Estimated by a model fitted to DFT

- Ni3P(110) (I-4) on CuI(110) (F-43m): ML-estimated r²SCAN+rVV10 (remark: this method failed a lab check: work of separation) work per unit area to separate the interface into two free surfaces 1.01 J m⁻²
- Ti2O(01-11) (P-3m1) on Co2Si(101) (Pnma): ML-estimated r²SCAN+rVV10 work per unit area to separate the interface into two free surfaces 4.41 J m⁻²
- Sr2ZnN2(001) (I4/mmm) on GaSe(0001) (P-6m2): ML-estimated r²SCAN+rVV10 work per unit area to separate the interface into two free surfaces 0.45 J m⁻²
- CuAu(001) (P4/mmm) on CaHBr(001) (P4/nmm): ML-estimated r²SCAN+rVV10 (remark: this method failed a lab check: work of separation) work per unit area to separate the interface into two free surfaces 0.38 J m⁻²
- Fe2B(001) (I4/mcm) on HfO2(001) (P42/nmc): ML-estimated r²SCAN+rVV10 (remark: this method failed a lab check: work of separation) work per unit area to separate the interface into two free surfaces 1.92 J m⁻²
- W5Si3(100) (I4/mcm) on MgTa2O6(100) (P42/mnm): ML-estimated r²SCAN+rVV10 (remark: this method failed a lab check: work of separation) work per unit area to separate the interface into two free surfaces 1.5 J m⁻²
- BeSiN2(100) (Pna21) on Ba3P2O8(0001) (R-3m): ML-estimated r²SCAN+rVV10 work per unit area to separate the interface into two free surfaces 1.54 J m⁻²
- YSe(100) (Fm-3m) on CoGa3(001) (P42/mnm): ML-estimated r²SCAN+rVV10 work per unit area to separate the interface into two free surfaces 1.89 J m⁻²